Estimates, from a fitted model

For each compound: ML-estimated energy gap [electron volts]; ML-estimated Young's modulus [GPa]
Nb2TlPO10 is 3.1 97
Ag2MgTa2S6 is 1.2 75
Tl2TeSe3 is 1.1 28.3
EuNb2O6 is 2.3 165
Cs2Mg2ZnTe4 is 2.9 26.8
AgScS2 is 2.1 71
Sr0.94Ca0.06H2 is 3.8 63
Nd5As2Cl3O9 is 3.9 92